Within ML-HSE, Li4Ga(BO3)2 (Pnnm) is found to have an estimated band gap of 4.1 eV.
Hf3CN2 (P-3m1, No. 164) was studied in ML-HSE, where its estimated band gap equals 0.0 eV.
CaLa2O4 (Fd-3m, No. 227) was studied in ML-HSEsol, where its estimated band gap equals 5.2 eV.
Within ML-HSE, CsTl2USe4 (P2/m, No. 10) is found to have an estimated band gap of 1.3 eV.